Estimates for ideal, clean interfaces

Pnma GeSe(001) on Fm-3m NaCl(100) by ML-r²SCAN+rVV10 -> work of separation 0.17 J/m²
SrSn(010)/NaMgF₃(010) interface by ML-r²SCAN+rVV10 (remark: this method failed a lab check: work of separation) -> work of separation 0.67 J/m²
In(101)/B-terminated HfB₂(0001) interface by ML-r²SCAN+rVV10 (remark: this method has passed no lab check, and failed one on pairs that react) -> work of separation 2.31 J/m²
MoSe₂(0001)/perovskite CaSnO₃(001) interface by ML-r²SCAN+rVV10 -> work of separation 0.4 J/m²
P42/mnm RuO2(100) on Pnma NiGe(101) by ML-r²SCAN+rVV10 -> work of separation 2.19 J/m²
Pm-3n Cr3Si(111) on Fd-3m LaRu2(111) by ML-r²SCAN+rVV10 -> work of separation 3.57 J/m²
ZrSi(010)/HgIn(101̄4) interface by ML-r²SCAN+rVV10 -> work of separation 1.48 J/m²
I-42m Cu2CdSnS4(001) on P4/nmm PrOI(001) by ML-r²SCAN+rVV10 -> work of separation 0.3 J/m²
Mo₂GaC(0001)/LaPt₂(111) interface by ML-r²SCAN+rVV10 -> work of separation 3.4 J/m²
YCu₅(112̄1)/Nb₄N₅(100) interface by ML-r²SCAN+rVV10 -> work of separation 2.31 J/m²
NbB₂(0001)/hexagonal MoTe₂(0001) interface by ML-r²SCAN+rVV10 (remark: this method failed a lab check: work of separation) -> work of separation 1.89 J/m²
Cu₃Au(100)/rhombohedral LaAlO₃(011̄2) interface by ML-r²SCAN+rVV10 (remark: this method failed a lab check: work of separation) -> work of separation 1.35 J/m²